| crystal | space group | case | method | remark | result |
|---|---|---|---|---|---|
| AlAs0.375Sb0.625/In0.6875Al0.1875Ga0.125As on InP0.5625Sb0.4375(110) | - | - | ML-HSE06+SOC | this method failed a lab check | valence band discontinuity ΔEv (positive if higher in AlAs0.375Sb0.625) 0.09 eV |
| two-layer MnTe3 | - | - | ML-r2SCAN+rVV10 | this method failed a lab check | W_sep 0.439 J m⁻² |
| CoLa/a-ZrO2 interface | - | - | ML-r2SCAN | a learned potential made the glass | work of adhesion Wad for rigid separation 3.03 J m⁻² |
| V solute in Ir at 750 K | - | - | ML-r2SCAN | - | ΔG_seg (bulk → GB) -0.14 eV |
| AlSb0.1875P0.8125/Al0.375In0.625P on GaAs(001) | - | - | ML-HSE06+SOC | this method failed a lab check | conduction band discontinuity ΔEc (positive if higher in In0.625Al0.375P) 0.45 eV |
| CsLiCoAg2Br6 | C2 | - | ML-r2SCAN+rVV10 | - | CBM effective mass 18.0 m_e |
| YPd3(100) [Pm-3m]/MgO(100) [Fm-3m] contact | - | - | ML-r2SCAN+rVV10 with HSE06 band edges | this method failed a lab check | n-type barrier height 3.40 eV |
| ordered HfScInTe1.25S3.75 | P21 | - | ML-r2SCAN+rVV10 | without LO-TO splitting | highest optical phonon frequency at Γ 385 cm⁻¹ |
| K2Mo2O7 | C2 | - | ML-r2SCAN | - | estimated energy band gap 4.02 eV |
| LaMgGa2 | P4/mmm | - | ML-r2SCAN | - | incompressibility 56 GPa |
| Ti | P63/mmc | dilute Hf solute | ML-r2SCAN | - | solution energy referenced to the solute's elemental chemical potential 0.19 eV |
| Ba3ZnO4 | Pmc21 | - | ML-r2SCAN | - | high-frequency dielectric constant 4.06 |
| NiSi2(110)/ML PdSe2 | - | - | ML-r2SCAN+rVV10 | - | work of adhesion W_adh for rigid separation 1.46 J m⁻² |
| BN(0001) [P63/mmc] on ScVO4(110) [I41/amd] | - | - | ML-r2SCAN+rVV10 with HSE06 band edges | - | valence band discontinuity ΔEv (positive if higher in BN) 2.33 eV |
| Rb3Li8AlTe7 | I-4 | - | ML-HSE06 | - | high-frequency dielectric constant 4.43 |
| a-SiO2/a-HfO2 heterostructure with a ternary oxide interlayer of 75 cation% Na and 25 cation% Te | - | - | ML-r2SCAN | a learned potential made the glass; this method failed a lab check; the HfO2 is largely crystalline | ΔVt -1.372 V |
| amorphous Hf65B32Ta3 | - | - | ML-r2SCAN | a learned potential made the glass | material density 12.75 g/cm3 |
| SrAg3In6 | P21/m | - | ML-r2SCAN | - | incompressibility 53 GPa |
| Pb2Mn3(HPO4)2(PO4)2 | P21/c | - | ML-r2SCAN+U | - | hole effective mass 16.7 m_e |
| SrAu2Cl7 | C2/c | - | ML-HSE06 | - | estimated energy band gap 0.91 eV |
| amorphous B38Al30Si22K10 oxide | - | - | ML-r2SCAN+rVV10 | a learned potential made the glass | material density 2.18 g/cm3 |
| amorphous Sb24Si14Se47Te15 | - | - | ML-r2SCAN+D3 | a learned potential made the glass | estimated band gap Eg excluding band-tail states 1.63 eV |
| PdBi2/ML PtSe2 | - | - | ML-r2SCAN+rVV10 with HSE06 band edges | this method failed a lab check | n-type barrier height 0.56 eV |
| YAgSnS4 | Imma | hydrogen interstitial | an ML model of the study of a defect (r2SCAN, against HSE06's band edges) | further charges may be stable | defect formation energy E_f (EF at midgap, most favorable chemical potentials) 0.44 eV |
| amorphous Si62Hf38 oxynitride with 11% N | - | - | ML-r2SCAN with HSE06's shift | a learned potential made the glass; this method failed a lab check | estimated Tauc bandgap Eg 5.13 eV |
| melt-quenched amorphous (WO3)0.766(HfO2)0.138(Sc2O3)0.064(SiO2)0.032 | - | - | ML-r2SCAN with HSE06's shift | a learned potential made the glass; this method failed a lab check | estimated Tauc bandgap Eg 4.19 eV |
| a-B0.8P0.2O1.7/4H-SiC | - | - | ML-r2SCAN with hybrid band edges | a learned potential made the glass; this method failed a lab check | electron tunneling barrier 4.18 eV |
| melt-quenched amorphous (TeO2)0.837(Al2O3)0.087(TiO2)0.076 | - | - | ML-r2SCAN+rVV10 | a learned potential made the glass | material density 5.13 g/cm3 |
| crystalline Hf3TiN4 on amorphous Al2O3 with 7 O/nm² between them | - | - | ML-r2SCAN | a learned potential made the glass | work of adhesion Wad for rigid separation 4.54 J m⁻² |
| CaYRbSe2S | P-1 | - | ML-r2SCAN | - | CBM effective mass 0.59 m_e |
| TaPt3–SiGe(001) interface | - | - | ML-r2SCAN with HSE06 band edges | this method failed a lab check | n-type barrier height 0.75 eV |
| Ta11Ir4 | P42/mnm | (201) surface plane | ML-r2SCAN | - | surface energy σ 3.08 J m⁻² |